Predictions of a model fitted to DFT for known or invented materials:

[ML-r²SCAN+rVV10] Y6As2Te3Se (#12): lowest plasmon frequency = 15.1 eV
[ML-r²SCAN+U] Na2MnSnO4 (P2/c): magnetisation μ0M = 0.000 T